Q: What does ML-r2SCAN+U give for a (001) slab of NiCaCu(AsO4)2 (P-1, #2)?
A: The surface energy σ is 0.73 J m⁻².

Q: What does ML-DFT (r2SCAN) give for an amorphous SiO2/HfO2 gate stack with 75% B–25% Li oxide dipole layer (remark: a learned potential made the glass; this method failed a lab check; the HfO2 is largely crystalline)?
A: The gate threshold voltage shift is -0.582 V.

Task: estimate the ML-DFT (r2SCAN) result for La6RuPt7Au30 (C2, #5).
Answer: predicted band gap Eg 0.00 eV

Q: What does ML-DFT (r2SCAN) give for Ba2Hg3Br10 (C2/m)?
A: The effective mass of electrons is 0.45 m_0.

Task: estimate the ML-r2SCAN+rVV10 result for ZnH33C27S3N7O6 (P-1).
Answer: effective mass of electrons 9.3 m_0

Q: What does ML-hybrid DFT (HSE06) give for the (100) surface of MoSeCl (F-43m) (from the bulk band edges)?
A: The ionization potential is 5.73 eV.

Task: estimate the ML model of a dielectric-dependent hybrid + spin-orbit coupling result for the NaTaO3/KSbO3 heterojunction, pseudomorphic on KTa0.5Nb0.5O3(001) (remark: this method failed a lab check).
Answer: ΔEv (NaTaO3 relative to KSbO3) 0.12 eV

Q: What does ML-DFT (r2SCAN) give for Ca3Os on amorphous HfO2 (remark: a learned potential made the glass; this method failed a lab check)?
A: The effective work function of the metal on the dielectric is 3.26 eV.

Q: What does ML-r2SCAN+rVV10 give for ordered SnSe0.75Te0.25 (P2/c, #13)?
A: The predicted band gap Eg is 0.07 eV.

Task: estimate the ML-RPBE result for a (100) slab of ZnCo4S8 (F-43m, #216).
Answer: RPBE adsorption energy of H -0.22 eV

Task: estimate the ML-r2SCAN+rVV10 with HSE06 band edges result for a cubic C(110)/hexagonal MoTe2(0001) junction.
Answer: ΔEv (C relative to MoTe2) -1.27 eV

Q: What does ML-DFT (r2SCAN) give for Te in Ti at 650 K?
A: The GB segregation free energy is -0.45 eV.